Formula	Theory	Remark	Barrier height Φ$_{Bn}$ [eV]
RuO$_2$/AlN(10-10) Schottky contact	ML-r2SCAN with HSE06 band edges	this method failed a lab check	3.7